A fitted model's guesses for possibly hypothetical materials (not calculations)

KAsP2O8 (P-3) by ML-r2SCANh (remark: without LO-TO splitting) => highest Γ-point phonon frequency 1272 cm-1
ZrMn$_{2}$Al$_{15}$Zn$_{7}$Ni$_{7}$ (P$\bar{3}$m1, trigonal) by ML-r2SCAN meta-GGA => formation enthalpy -0.40 eV atom⁻¹
LaHoPd$_{2}$ (P4/mmm, tetragonal) by ML-r2SCAN meta-GGA => plasma frequency 5.39 eV
a-Si$_{0.71}$B$_{0.17}$Sr$_{0.09}$Al$_{0.03}$O$_{1.81}$ by ML-r2SCAN+rVV10 (remark: a learned potential made the glass) => ΔE$_{f}$ -2.95 eV atom⁻¹
LaY2Pd2Al7 (R-3m) by ML-r2SCAN meta-GGA => formation enthalpy -0.73 eV atom⁻¹
Hf$_{3}$ZrSn$_{2}$Pb$_{6}$O$_{24}$ (P$\bar{3}$1m, trigonal), temperature: 300 K by ML-r2SCAN meta-GGA => isotopically pure lattice thermal conductivity 7.9 W/(m·K)
amorphous Ge15S65B20 by ML-r2SCAN meta-GGA (remark: a learned potential made the glass) => static dielectric constant ε$_{0}$ 5.49
ZrSc$_{12}$Zn$_{2}$As$_{5}$ (P4mm, tetragonal) by ML-r2SCAN meta-GGA => room-temperature resistivity 72 μΩ cm
TaCu$_{3}$ (R$\bar{3}$, rhombohedral) by ML-r2SCAN, quasi-harmonic to first order => direction-averaged linear expansion coefficient α$_{L}$(300 K) computed with the r2SCAN functional 11.3 ppm/K
C16H16CdN6O8 (P-1) by ML-r2SCAN+rVV10 => predicted E$_{g}$ 2.99 eV
Ca$_{0.5}$Pb$_{0.5}$Zr$_{0.5}$Sn$_{0.5}$O$_{3}$/Na$_{0.5}$K$_{0.5}$SbO$_{3}$ on KTa$_{0.25}$Nb$_{0.75}$O$_{3}$(001) by an ML model of a dielectric-dependent hybrid with spin–orbit coupling (remark: this method failed a lab check) => valence-band edge of Ca$_{0.5}$Pb$_{0.5}$Zr$_{0.5}$Sn$_{0.5}$O$_{3}$ above that of K$_{0.5}$Na$_{0.5}$SbO$_{3}$ 1.33 eV
Cu2CdSiSe2S2 (C2), Al on Si's site by ML-r2SCAN with HSE06 band edges (remark: further charges may be stable) => (-1/0) CTL above the VBM 0.10 eV
BaLaAgSe$_{3}$ (Pnma, orthorhombic) by ML-r2SCAN+rVV10 => incompressibility 47.3 GPa
ScTaMo$_{2}$C$_{4}$ (P6$_{3}$mc, hexagonal) by ML-r2SCAN meta-GGA => predicted E$_{g}$ 0.00 eV
YIn in contact with Si(111) by ML-r2SCAN meta-GGA => specific interface energy γ$_{i}$ 0.07 J m-2
monolayer PtTe2 on Co(0001) by ML-r2SCAN+rVV10 => unrelaxed W$_{sep}$ 1.52 J m-2
TmNb3MoS8 (Cmcm) by ML-HSE06 hybrid DFT (remark: 4f levels left out) => predicted E$_{g}$ 0.88 eV
Ag$_{2}$Cr$_{3}$Te$_{2}$Mg$_{4}$ (C2/m, monoclinic) by ML-HSE06 hybrid DFT => predicted E$_{g}$ 0.00 eV
fcc Au, dilute-limit Cu incorporation by ML-r2SCAN meta-GGA => solution energy referenced to the solute's elemental chemical potential 0.02 eV
C49 ZrSi$_{2}$(021)/tetragonal CuGaSe$_{2}$(110) junction by ML-r2SCAN+rVV10 (remark: this method failed a lab check) => W$_{sep}$ 1.03 J m-2
Ta$_{2}$VB$_{6}$(20$\bar{2}$1) (P6/mmm, hexagonal) by ML-r2SCAN meta-GGA => surface energy γ 2.12 J m-2
fcc Al, dilute-limit As incorporation by ML-r2SCAN meta-GGA => solution energy referenced to the solute's elemental chemical potential 0.78 eV
α-In$_{2}$Se$_{3}$ monolayer (octahedral In down)/In(101) interface by ML-r2SCAN+rVV10 => unrelaxed W$_{sep}$ 0.54 J m-2
a-Si$_{0.52}$Al$_{0.28}$Y$_{0.2}$O$_{1.76}$ by ML-r2SCAN+rVV10 (remark: a learned potential made the glass) => elastic modulus (E) 89 GPa
a-Si$_{0.42}$P$_{0.29}$N$_{0.29}$ (density 2.027 g/cm³) by ML-r2SCAN+rVV10 (remark: a learned potential made the glass) => elastic modulus (E) 87 GPa
C$_{8}$H$_{2}$O$_{3}$Cl$_{2}$ (P1, triclinic) by ML-r2SCAN+rVV10 => shear modulus μ 6.0 GPa
USc2FeC4 (Immm) by ML-r2SCAN meta-GGA => formation enthalpy -0.40 eV atom⁻¹
LiTe$_{2}$O$_{5}$(021) (Cmcm, orthorhombic) by ML-r2SCAN meta-GGA => work function Φ 5.22 eV
K$_{2}$CuVSe$_{2}$S$_{2}$ (C2, monoclinic) by ML-r2SCAN and r2SCAN+rVV10 => total (electronic + ionic) dielectric constant 8.4
Sc$_{7}$In$_{28}$Ga$_{11}$Co$_{3}$Pd$_{7}$ (C2/m, monoclinic) by ML-r2SCAN meta-GGA => incompressibility 82 GPa
CsAlO2 (Fd-3m), neutral O vacancy, O-rich by ML-r2SCAN+U => defect formation energy 6.74 eV
Ti2Ga3 (Fdd2), (100) surface by ML-r2SCAN meta-GGA => surface energy γ 1.65 J m-2